Machine-learning estimates, not calculations

## C (space group Fd-3m), interstitial Be diffusion, diamond-cubic, charge 0
ML-HSE06 results
activation energy for migration: 2.22 eV

## Ge (space group Fd-3m), migration of interstitial Te, diamond-cubic, charge +1
estimated r2SCAN results
migration barrier: 1.24 eV

## La2O3, interstitial Zr atoms in the +4 charge state, hexagonal
estimated r2SCAN results
hopping barrier for long-range diffusion: 1.68 eV

## β-Si3N4, Ge on interstitial sites in charge state -2
ML-HSE06 results
long-range migration barrier: 0.4 eV

## Si2N2O (space group Cmc21), Ta(i) carrying total charge +3, orthorhombic
estimated HSE06 results
migration energy: 1.29 eV

## ZrO2 (space group P42/nmc), Ca interstitial [+2], tetragonal
ML-predicted HSE06 results
diffusion barrier: 2.05 eV

## ZnS (space group F-43m), arsenic hopping via vacancies, zinc-blende, on S's site, paired with a vacancy of S, charge +1
ML-predicted r2SCAN results
migration energy: 1.95 eV

## MgO, Pt(i) [0], rock-salt
ML-r2SCAN results
migration energy: 0.86 eV

## ZrSiO4 (space group I41/amd), vacancy-mediated S diffusion, zircon-type, on O's site, paired with a vacancy of O, charge +2
surrogate r2SCAN results
migration barrier: 2.44 eV

## ZnO (space group P63mc), Se hopping via vacancies, wurtzite, on O's site, paired with a vacancy of O, charge +2
ML-predicted HSE06 results
long-range migration barrier: 1.84 eV

## YOF (space group R-3m), Na in interstitial configuration, q = +1, rhombohedral
estimated HSE06 results
kinetic barrier to long-range diffusion: 1.91 eV

## SiC (space group P63mc), interstitial Mn diffusion, 4H, charge 0
surrogate HSE06 results
migration barrier: 2.38 eV

## BN, interstitially diffusing Be [0], hexagonal
surrogate HSE06 results
migration energy: 0.3 eV

## rutile TiO2, P interstitial [+1]
ML-r2SCAN results
rate-limiting migration barrier: 1.04 eV

## HfO2 (space group P21/c), Fe migration by the vacancy mechanism, monoclinic, on Hf's site, paired with a vacancy of Hf, charge 0
estimated HSE06 results
diffusion barrier: 3.25 eV

## Si, Ni_Si bound to a nearest-neighbour Si vacancy with charge 0, diamond-cubic
surrogate r2SCAN results
hopping barrier for long-range diffusion: 1.21 eV

## SnO, Co_i(+2), tetragonal
ML-estimated HSE06 results
migration barrier: 0.65 eV

## BAs (space group F-43m), Si migration by the interstitial mechanism, zinc-blende, charge 0
ML-estimated r2SCAN results
activation energy for migration: 1.19 eV

## hafnon, HfSiO4, diffusing Mn interstitials, q = +2
ML-HSE06 results
diffusion barrier: 0.4 eV

## Sc2O3, mobile interstitial Sb in the +5 charge state, bixbyite
ML-estimated HSE06 results
migration barrier: 2.41 eV

## bixbyite In2O3, Cl_O–V_O pair, q = +1
ML-estimated HSE06 results
rate-limiting migration barrier: 2.75 eV

## NiSi (space group Pnma), Co migration by the vacancy mechanism, orthorhombic, on Si's site, paired with a vacancy of Si
ML-predicted r2SCAN results
migration enthalpy: 1.79 eV

## InGaZnO4 (space group P2/m), interstitial Ti diffusion, ordered crystalline, charge +2
ML-predicted r2SCAN results
migration barrier: 1.14 eV

## YF3, Cr atom at an interstitial site in the +1 charge state, orthorhombic
ML-estimated HSE06 results
migration enthalpy: 1.27 eV

## SnO2 (space group P42/mnm), interstitial Mn diffusion, rutile, charge 0
ML-predicted r2SCAN results
migration enthalpy: 0.31 eV

## Al2O3 (space group C2/m), strontium migration by the vacancy mechanism, θ-phase, on Al's site, paired with a vacancy of Al, charge -4
estimated r2SCAN results
migration enthalpy: 2.98 eV

## LaAlO3 (space group R-3c), molybdenum migration by the interstitial mechanism, rhombohedral, charge +2
ML-predicted r2SCAN results
migration barrier: 1.64 eV

## LiTaO3, Se(i) [-2], rhombohedral
estimated r2SCAN results
migration barrier: 1.19 eV

## TiC, In_Ti + V_Ti complex, rock-salt
estimated r2SCAN results
hopping barrier for long-range diffusion: 5.33 eV

## TiSi2 (space group Fddd), Sr on the Si site paired with a Si vacancy, C54
ML-predicted r2SCAN results
rate-limiting migration barrier: 1.88 eV

## CdTe (space group F-43m), +1 state of F_Te + V_Te complex, zinc-blende
ML-r2SCAN results
rate-limiting migration barrier: 1.6 eV

## ZnTe (space group F-43m), tungsten hopping via vacancies, zinc-blende, on Zn's site, paired with a vacancy of Zn, charge -1
estimated r2SCAN results
migration barrier: 1.74 eV